Estimated by a model fitted to DFT

Within ML-estimated HSE06, a complex of Si at a Ga site and a Ta atom occupying a Ga site in zinc-blende GaAs (F-43m) is found to have a neutral binding energy of 0.09 eV.
Within ML-estimated HSE06, W on Hf's site next to interstitial Be in monoclinic HfO2 (P21/c) is found to have a binding energy (positive if they attract) (between neutral defects) of 0.47 eV.
Within ML-HSE06, Nb at a W site next to Ta in place of one W atom in 2H-WS2 (P63/mmc) is found to have a defect-pair binding energy for Nb_W(-1) + Ta_W(-1) + h⁺ → Nb_W–Ta_W(-1) of -0.29 eV.
Ca on Ga's site next to interstitial N in wurtzite GaN (P63mc) was studied in ML-HSE06, where its binding energy (attraction positive) for Ca_Ga(-1) + N_i(0) → Ca_Ga–N_i(-1) equals 0.42 eV.